SrIn2FePd10Pb (space group P4/nmm)
functional: ML-DFT (r2SCAN)
maximum ρλ over the transport axes: 31.2 ×10⁻¹⁶ Ω m²

GaRh₂Ti₃ (space group No. 123)
functional: ML-DFT (r2SCAN)
maximum ρλ over the transport axes: 21.2 ×10⁻¹⁶ Ω m²